Estimates for ideal, clean interfaces

{"compound": "V₂B₃ (111) (Cmcm)/LaCu₂ (101̄0) (P6/mmm) stack", "method": "ML-r2SCAN+rVV10", "work of interfacial separation [J m⁻²]": 3.1}
{"compound": "Pd (100) (Fm3̄m)/Ca₄Bi₂O (001) (I4/mmm) stack", "method": "ML-r2SCAN+rVV10", "remark": "this method failed a lab check: work of separation", "work of interfacial separation [J m⁻²]": 2.01}
{"compound": "Pd₂B (101) (Pnnm)/GaP (110) (F4̄3m) stack", "method": "ML-r2SCAN+rVV10", "remark": "this method failed a lab check: work of separation", "work of interfacial separation [J m⁻²]": 1.48}
{"compound": "PdSb₂ (111) (Pa3̄)/MgPd (110) (Pm3̄m) stack", "method": "ML-r2SCAN+rVV10", "work of interfacial separation [J m⁻²]": 2.03}
{"compound": "Re (0001) (P6₃/mmc)/ZrO₂ (101) (P4₂/nmc) stack", "method": "ML-r2SCAN+rVV10", "remark": "this method failed a lab check: work of separation", "work of interfacial separation [J m⁻²]": 1.63}
{"compound": "Nb₅B₆ (010) (Cmmm)/TiS₃ (101̄) (P2₁/m) stack", "method": "ML-r2SCAN+rVV10", "remark": "this method failed a lab check: work of separation", "work of interfacial separation [J m⁻²]": 3.98}
{"compound": "Pm-3m SrHg(110) on Pm-3m ScAl3(111)", "method": "ML-r2SCAN+rVV10", "work of interfacial separation [J m⁻²]": 1.59}
{"compound": "NaBr (100) (Fm3̄m)/CaIn₂P₂ (101̄0) (P6₃/mmc) stack", "method": "ML-r2SCAN+rVV10", "work of interfacial separation [J m⁻²]": 0.33}